| crystal | symmetry | functional | remark | spin polarisation of current [%] |
|---|---|---|---|---|
| Ba₆AlGa₂Ni₅Ir | P4mm | ML-DFT (r2SCAN) | - | 1 |
| Nd2Co3Si5 | Ibam | ML-DFT (r2SCAN) | 4f moments left out | 20 |
| Ta₄Ru₅Al | P4/mmm | ML-DFT (r2SCAN) | - | 9 |
| Mn₃SnPt₆ | Fm3̄m | ML-DFT (r2SCAN) | - | 32 |
| Mn8ZnPd6PtRh3 | P4mm | ML-DFT (r2SCAN) | - | 23 |
| NbSr₂Cu₂ | P4/mbm | ML-DFT (r2SCAN) | - | -6 |
| Gd₅Co₂Ag | I4/mcm | ML-DFT (r2SCAN) | - | -1 |
| Gd₂Mn₃Cu₉Sb₇ | P6̄ | ML-DFT (r2SCAN) | - | 5 |
| Zr3Mn14ZnNi45Pd6 | Fmmm | ML-DFT (r2SCAN) | - | 60 |
| NiSi₄P₃ | R3m | ML-DFT (r2SCAN) | - | -16 |
| NaCuV₂F₈ | Cmmm | ML-r2SCAN+U | - | 100 |
| Zr₃VGaBi₈ | F4̄3m | ML-DFT (r2SCAN) | - | -27 |